Calculated results with some random noise added

Calculations on a nearest-neighbor pair of substitutional Zr on the Al sublattice and a Zr atom occupying an Al site in wurtzite AlN with approximate HSE06 yield a thermodynamic +1/0 level above the valence band of 3.75 eV.
Calculations on C on O's site next to Zr on Al's site in alpha-Al2O3 [R-3c] with approximate HSE06 (remark: C_O–Zr_Al(-2) is lower with its parts further apart; C_O–Zr_Al(-2) has rearranged away from the named sites; the host may rearrange around C_O–Zr_Al(-2); C_O–Zr_Al(-3) has rearranged away from the named sites; the host may rearrange around C_O–Zr_Al(-3)) yield an energy of the -2/-3 transition above the valence band top of 7.58 eV.
Calculations on a complex of Sn on the Ge sublattice and the V_Ge defect at nearest-neighbour separation in zinc-blende SiGe (an ordered alloy) with approximate HSE06 (remark: Sn_Ge–v_Ge(-1) can rearrange into a lower defect; Sn_Ge–v_Ge(-2) can rearrange into a lower defect) yield a -1/-2 level, VBM-referenced of 0.93 eV.
With approximate HSE06, we obtain for the 1NN complex of one Si atom in place of a host Zr atom with the C-on-O substitution in monoclinic ZrO2 [P21/c] a thermodynamic charge transition level (+2/-2) from the valence band of 3.16 eV.
Calculations on Ga on the Si sublattice and the K_i defect side by side in α-quartz SiO2 [P3221] with approximate HSE06 (remark: the host may rearrange around Ga_Si–K_i(-2); some electrons of Ga_Si–K_i(-2) may be the host's own) yield a 0/-2 thermodynamic level (from VBM) of 7.49 eV.
Calculations on the S_Ge substitutional defect paired with a single Ga atom replacing Ge at nearest-neighbour distance in diamond-cubic Ge with approximate HSE06 yield a transition level above valence band (0/-1) of 0.59 eV.
With approximate HSE06, we obtain for a vacancy left by a missing O atom paired with the Fe_Ti substitutional defect at nearest-neighbour distance in tetragonal SrTiO3 (remark: sensitive to the host's soft mode; the perfect host can distort, which the reference lacks) a ε(+3/+2) − E_V of 0.41 eV.
With approximate HSE06, we obtain for the N_O-Si_In pair in bixbyite In2O3 (remark: N_O–Si_In(+5) has rearranged away from the named sites; N_O–Si_In(+5) may not be converged; the host may rearrange around N_O–Si_In(+5)) a transition level for +5/+4 relative to the VBM of 0.42 eV.
With approximate HSE06, we obtain for a complex of Al substituting for Ga and As on the N sublattice at nearest-neighbour separation in wurtzite GaN [P63mc] a transition level above valence band (+2/+1) of 0.08 eV.
Calculations on N on the O site paired with a missing Y atom in bixbyite Y2O3 with approximate HSE06 yield a 0/-3 ionization level above the VBM of 3.61 eV.
With approximate HSE06, we obtain for a nearest-neighbor pair of a Cl_i interstitial and Sn substituting for Si in silicon (remark: at or just beyond a band edge in HSE06) a 0/-1 ionization level above the VBM of 1.55 eV.
Calculations on the C_B-V_N pair in bulk hexagonal BN with approximate HSE06 (remark: C_B–v_N can rearrange into a lower defect) yield a (+2/+1) level measured from the valence band maximum of 1.27 eV.
Calculations on a missing Ga atom beside a N_P substitution in zinc-blende GaP [F-43m] with approximate HSE06 (remark: N_P–v_Ga can rearrange into a lower defect) yield a transition level for -1/-2 relative to the VBM of 0.67 eV.
With approximate HSE06, we obtain for a Ti_Hf substitution in o-HfO2 [Pca21] a position of the +1/0 level above the VBM of 0.95 eV.
With approximate HSE06, we obtain for a nearest-neighbor pair of silicon on the lanthanum site and germanium replacing a lanthanum atom in hexagonal La2O3 a +2/0 charge-state transition energy above the VBM of 2.98 eV.
Calculations on the complex formed by a chlorine substitutional on carbon and a vanadium substitutional on silicon in 4H-carborundum with approximate DFT-HSE06 yield an acceptor ionization energy (0/-) of 2.99 eV.
Calculations on the 1NN complex of Si at a site normally held by N with substitutional Ti on the Si site in β-Si3N4 with approximate HSE06 yield a transition level for 0/-2 relative to the VBM of 4.19 eV.
With approximate HSE06, we obtain for the Zn vacancy beside Si replacing a Zn atom in wurtzite ZnO a transition level above valence band (+1/0) of 0.68 eV.
Calculations on the first-neighbour pair formed by one C atom in place of a host S atom and the W-on-Mo substitution in 2H-MoS2 with approximate HSE06 yield a position of the 0/-1 level above the VBM of 0.77 eV.
Calculations on Ga vacancy in β-Ga2O3 [C2/m] with approximate HSE06 (remark: v_Ga(+2) can rearrange into a lower defect; the host may rearrange around v_Ga(+2); v_Ga(+1) can rearrange into a lower defect; the host may rearrange around v_Ga(+1); v_Ga can rearrange into a lower defect) yield a location of ε(+2/+1) above the valence band edge of 0.23 eV.
With approximate HSE06, we obtain for B on the Ge site in quartz-type GeO2 (remark: the host may rearrange around B_Ge(+1)) a thermodynamic charge transition level (+1/0) from the valence band of 0.37 eV.
Calculations on a single H interstitial paired with the H interstitial at nearest-neighbour distance in hafnon, HfSiO4 with approximate HSE06 yield a thermodynamic +2/0 level above the valence band of 3.86 eV.
With approximate HSE06, we obtain for a Ga_Hf substitution in HfZrO4 [Pc] (an ordered alloy) (remark: some electrons of Ga_Hf(-3) may be the host's own; the host may rearrange around Ga_Hf(-3)) an energy of the -1/-3 transition above the valence band top of 4.89 eV.
With approximate HSE06, we obtain for the 1NN complex of an empty Se lattice site with a single W vacancy in 2H-WSe2 (remark: v_Se–v_W(-3) may not be converged; the host may rearrange around v_Se–v_W(-2)) a -2/-3 level relative to the VBM of 2.18 eV.
Calculations on Si at a site normally held by Ga directly beside a single Se atom replacing As in zinc-blende GaAs [F-43m] with approximate HSE06 yield a E(+2/0) − E_VBM of 0.82 eV.
With approximate HSE06, we obtain for the Si-on-Sc substitution in the first coordination shell of the Mg-on-Sc substitution in C-type Sc2O3 a transition level above valence band (+1/0) of 1.13 eV.
With approximate HSE06, we obtain for Mg occupying one Al site next to a vacancy left by a missing O atom in rhombohedral LaAlO3 a +2/+1 thermodynamic level (from VBM) of 0.01 eV.